Machine-learning estimates, not calculations

[ML-estimated DFT-HSE06] bulk 2H-MoS2 (P63/mmc, No. 194), F interstitial migration, singly positive: migration barrier = 1.64 eV
[surrogate DFT-HSE06] m-HfO2, O–La complex (O_i–La_Hf) (remark: shallow levels aren't counted): (2+/1+) CTL below the CBM = 5.24 eV
[surrogate DFT-HSE06] rhombohedral LaAlO3, Nb–Ga complex (NbLa–GaLa) (remark: shallow levels aren't counted): (2+/1+) CTL above the VBM = 3.19 eV
[ML-predicted DFT-HSE06] tetragonal ZrO2 (P42/nmc, No. 137), Ag interstitial migration, doubly positive: migration barrier = 1.8 eV